Estimated by a model fitted to DFT

Within ML-r2SCAN+rVV10, C49 ZrSi₂(010) grown on trigonal Ag₂F(101̄0) is found to have a work of separation (WoS) of 2.75 J/m2.